| Formula | Space group | Case | Theory | Remark | Ec − ε(0/1-) [eV] |
|---|---|---|---|---|---|
| Ba5Hf2N6 | P-1, no. 2 | K substitutional on Ba | ML-r2SCAN with HSE06 band edges | further charges may be stable | 1.92 |